Note: every value here is a machine-learned estimate of the named method's result; none was calculated or measured. Some random noise has been added.

Our ML-r2SCAN estimate of the segregation energy (negative when the best interface site is more stable than a site inside the semiconductor) for the Mg-on-Si substitution at the interface between NbGe2 and Si(110) (remark: an idealized interface) is -2.8 eV.
Applied to substitutional Sb on the Si site at the interface between PdTe and SiGe(001) (remark: an idealized interface), ML-r2SCAN gives the interfacial segregation energy (energy at the preferred interface site, taking the semiconductor interior as zero) as about -1.1 eV.
If you need the segregation energy (dopant energy at the best interface site minus that inside the semiconductor) for Mg occupying one Si site sitting between the CaSi film and the SiGe(001) surface (remark: an idealized interface), ML-r2SCAN gives -1.14 eV.
In the ML-r2SCAN description of the YGe (CrB type)/SiGe(110) heterointerface hosting Co at an interstitial site (remark: an idealized interface), the interface segregation energy (referenced to the dopant inside the semiconductor, negative if the best interface site attracts it) is -1.83 eV.
For the Au_i defect at the interface that SiGe(001) forms with Eu (bcc) (remark: an idealized interface), ML-r2SCAN gives the segregation energy (negative when the best interface site is more stable than a site inside the semiconductor) as -4.8 eV.
Within the ML-r2SCAN approximation, the minimum segregation energy (interface minus semiconductor interior, at the most favourable site) for Ni at an interstitial site at the interface between Ti2Pd and Si(110) (remark: an idealized interface) takes the value -2.5 eV.
